Estimated by a model fitted to DFT

Within ML-predicted r2SCAN+rVV10, Pnnm InS(100) grown on Pnma CsPbBr3(010) is found to have a work of separation of 0.24 J/m².
Within ML-predicted r2SCAN+rVV10, P-6m2 LiPd(10-10) grown on Pa-3 CoS2(100) is found to have a work of separation of 1.99 J/m².